Estimates for ideal, clean interfaces

I4/mmm Rb2CaH4(001) on I-42m Ag2BaGeS4(001) by ML-estimated r²SCAN+rVV10 => ideal work of separation (W_sep) 0.4 J/m²
LaRh (010) on top of Sn (100) by ML-estimated r²SCAN+rVV10 => ideal work of separation (W_sep) 1.7 J/m²
Nb₅Se₄ (100) on top of GaF₃ (10-14) by ML-estimated r²SCAN+rVV10 (remark: this method failed a lab check: work of separation) => ideal work of separation (W_sep) 1.1 J/m²
film of Os (0001) on Si-terminated La₂SiO₅ (010) by ML-estimated r²SCAN+rVV10 (remark: this method failed a lab check: a work of adhesion's change between two substrates) => separation work 1.1 J/m²
film of Mo (110) on MoSi-terminated Mo₃Si (001) by ML-estimated r²SCAN+rVV10 (remark: this method has passed no lab check, and failed one on pairs that react) => separation work 4.9 J/m²
FeCo (110) on top of RbSmSe₂ (10-14) by ML-estimated r²SCAN+rVV10 (remark: this method failed a lab check: work of separation) => ideal work of separation (W_sep) 1.4 J/m²
Ti₂Se (100) on top of tetragonal MoO₂ (001) by ML-estimated r²SCAN+rVV10 => ideal work of separation (W_sep) 3.2 J/m²
I41/amd Mo2N(001) on P6/mmm VB2(10-12) by ML-estimated r²SCAN+rVV10 => ideal work of separation (W_sep) 4.9 J/m²